These calculated values have been blurred a little, so none is exact

baddeleyite-type hafnium dioxide, pair made of Si on the Hf site and W on the Hf site (Si_Hf–W_Hf)
functional: approximate hybrid DFT (HSE06)
binding energy (positive if they attract) (Si_Hf(0) + W_Hf(+1) → Si_Hf–W_Hf(+1)): 0.22 eV